Rough figures, taken from calculations and perturbed at random

monoclinic ZrO2, complex of Hf on the Zr site and Sc substituting for Zr | approximate HSE06 | binding energy in the neutral charge state -0.3 eV
alpha-Al2O3 (R-3c), Ca on Al's site next to La on Al's site | approximate HSE06 | binding energy (positive if they attract) (Ca_Al(-1) + La_Al(0) → Ca_Al–La_Al(-1)) 0.42 eV
monoclinic HfO2 (P21/c), complex of In on the Hf sublattice and Sn occupying one Hf site at nearest-neighbour separation | approximate HSE06 | stabilization energy of the pair in In_Hf(0) + Sn_Hf(0) → In_Hf–Sn_Hf(0) 0.02 eV
4H-SiC (P63mc), O on C's site next to Ti on Si's site | approximate HSE06 | defect-pair binding energy for O_C(0) + Ti_Si(-1) → O_C–Ti_Si(-1) 1.8 eV